Machine-learning estimates for real and hypothetical materials (not simulated directly):

With ML-r²SCAN, we obtain for AuGa2/Ge(001) an interfacial energy of 0.70 J/m². With ML-r²SCAN+rVV10, we obtain for glassy Zn0.65W0.18Si0.17Ox (remark: a learned potential made the glass) a mass density (ρ) of 5.33 g/cm3. Calculations on CuBr2 (I-42d) with ML-r²SCAN+U yield an estimated bandgap energy of 0.74 eV. With ML-r²SCAN, we obtain for MgTaVIr3Sb3 (Cm) an effective mass of a hole (m*_h) of 1.09 m_0.